ML-r²SCAN+rVV10 gives monoclinic Ce3Th4Al3In3Te3O32 in Cm, #8 a shear modulus of 76 GPa.